Machine-learning estimates, not calculations

estimated HSE06 run on α-quartz SiO2 (space group P3221), single K interstitial paired with one K atom in place of a host Si atom at nearest-neighbour distance finished: neutral binding energy = 8.06 eV
ML-estimated HSE06 run on In0.5Ga0.5As, with In and Ga in alternate (001) planes (the real alloy is mostly random), complex of a sodium atom occupying a gallium site and substitutional silicon on the gallium sublattice finished: association energy for Na_Ga(-1) + Si_Ga(+1) → Na_Ga–Si_Ga(0) = 0.49 eV
ML-estimated HSE06 run on alpha-GaN, Mn_Ga-Y_Ga pair finished: stabilization energy of the pair in Mn_Ga(-1) + Y_Ga(0) → Mn_Ga–Y_Ga(-1) = 0.08 eV
estimated r2SCAN run on 4H-SiC, Li(C) diffusing via V(C), q = -1 finished: migration barrier = 4.57 eV
estimated HSE06 run on Hf0.5Zr0.5O2 in hafnia's polar orthorhombic form, with Hf and Zr in alternate (001) planes, Si at an O site beside S replacing an O atom (remark: shallow levels aren't counted) finished: thermodynamic +6/+4 level above the valence band = 2.42 eV
ML-HSE06 run on ZB GaAs, Cu_Ga-Mn_Ga complex (remark: shallow levels aren't counted) finished: +1/0 charge-state transition energy above the VBM = 0.07 eV
ML-HSE06 run on wurtzite AlN, Be at an interstitial site adjacent to Ba occupying one Al site finished: binding energy in the neutral charge state = 3.04 eV
ML-estimated HSE06 run on α-Al2O3 (space group R-3c), N_O-Cl_i pair (remark: shallow levels aren't counted) finished: energy of the +4/+2 transition above the valence band top = 0.62 eV
ML-estimated HSE06 run on monoclinic HfO2 (space group P21/c), nearest-neighbour configuration of an extra Cr atom between lattice sites and the Be_i defect finished: fixed-charge binding energy for Be_i(0) + Cr_i(-1) → Be_i–Cr_i(-1) = 0.6 eV
estimated HSE06 run on m-ZrO2, single B atom replacing Zr immediately neighbouring La on the Zr sublattice finished: binding energy (positive if they attract) (B_Zr(0) + La_Zr(-1) → B_Zr–La_Zr(-1)) = 1.14 eV
ML-HSE06 run on bulk 2H-MoS2, single Sc atom replacing Mo and an interstitial H atom side by side (remark: shallow levels aren't counted) finished: 0/-1 charge-state transition energy above the VBM = 0.17 eV
surrogate HSE06 run on wurtzite ZnO, complex of indium substituting for zinc and phosphorus substituting for zinc (remark: shallow levels aren't counted) finished: transition level above valence band (+4/+2) = 1.27 eV
ML-HSE06 run on Si, interstitial W with charge +1, diamond-cubic finished: activation energy for migration = 1.85 eV
ML-predicted HSE06 run on rock-salt MgO, Ga_O-Zr_Mg complex finished: binding energy of the complex formed via Ga_O(+5) + Zr_Mg(+2) → Ga_O–Zr_Mg(+7) = -2.73 eV
ML-predicted HSE06 run on zircon-type HfSiO4, W substituting for Si beside As replacing a Hf atom finished: binding energy (positive if they attract) (As_Hf(-3) + W_Si(-1) → As_Hf–W_Si(-4)) = 0.66 eV
ML-predicted HSE06 run on β-Ga2O3, F interstitial with one C atom in an interstitial position as its nearest neighbour finished: binding energy of the complex formed via C_i(0) + F_i(-1) → C_i–F_i(-1) = 0.61 eV